# Learned estimates of DFT results for possibly hypothetical materials (not simulated directly)

Within ML-RPBE, the (105) surface of Ni7SiAs2P2 (I4/mmm) is found to have an adsorption energy of O by RPBE of 0.3 eV.
the trigonal Sb1 Se2 (0001) surface (#164) was studied in an ML model of the study of adsorption in HSE06 (starting from r2SCAN's structures), where its adsorption energy of H by HSE06 equals 0.3 eV.
the rhombohedral Na1 Y1 Zn17 (112̄0) surface (#160) was studied in ML-RPBE, where its adsorption energy of S by RPBE equals -1.7 eV.
The (041) surface of BaCa2Si4Ni3P2Ir3 (Cmmm) was studied in an ML model of the study of adsorption in HSE06 (starting from r2SCAN's structures), where its adsorption energy of COOH by HSE06 equals -1.7 eV.
Within an ML model of the study of adsorption in HSE06 (starting from r2SCAN's structures), the (10-11) surface of SrAl2 (P6/mmm) is found to have an adsorption energy of N by HSE06 of -1.1 eV.
the trigonal As2 Ni1 Ti1 (101̄0) surface (#164) was studied in ML-BEEF-vdW, on RPBE's structures, where its adsorption energy of N by BEEF-vdW equals 0.2 eV.
the rhombohedral Ir3 Y8 (101̄1) surface (#148) was studied in an ML model of the study of adsorption in HSE06 (starting from r2SCAN's structures), where its adsorption energy of H by HSE06 equals -1.1 eV.
the hexagonal Co1 Mg1 P2 Ru1 Sr5 (123̄0) surface (#174) was studied in ML-RPBE, where its adsorption energy of N by RPBE equals -0.8 eV.
Within an ML model of the study of adsorption in HSE06 (starting from r2SCAN's structures), the orthorhombic As1 Sc1 (010) surface (#63) is found to have an adsorption energy of CO by HSE06 of -0.5 eV.
Within ML-RPBE, the (100) surface of Fe8Al2Ge (C2/m) is found to have an adsorption energy of CO by RPBE of -1.4 eV.
the cubic Ni4 O8 Si1 Ti1 (100) surface (#216) was studied in ML-RPBE, where its adsorption energy of H by RPBE equals -0.4 eV.
The (001) surface of YbRhSnGe (Pmmm) was studied in an ML model of the study of adsorption in HSE06 (starting from r2SCAN's structures), where its adsorption energy of CO by HSE06 equals -1.0 eV.
Within an ML model of the study of adsorption in HSE06+D4 (starting from r2SCAN's structures), the tetragonal Au2 Fe3 Mg1 (103) surface (#99) is found to have an adsorption energy of Cl by HSE06+D4 of -1.9 eV.
Within an ML model of the study of adsorption in HSE06 (starting from r2SCAN's structures), the (010) surface of Be6Co2CuRe3 (Pbcm) is found to have an adsorption energy of HCOO by HSE06 of -2.5 eV.
Within ML-RPBE, the orthorhombic Ni1 P2 Zn1 (150) surface (#63) is found to have an adsorption energy of O by RPBE of 0.2 eV.
Within ML-DFT-r2SCAN, the cubic Mg3 Pd4 Ti1 (110) surface (#229) is found to have an adsorption energy of O by r2SCAN of -1.9 eV.